# ML estimates for materials that may not exist

Crystal	Symmetry	Functional	Real part of the refractive index
monoclinic HfNaO5Ta	#15	ML-DFT-HSE06	1.89
monoclinic S21Sr9W7	#4	ML-DFT-HSE06	2.55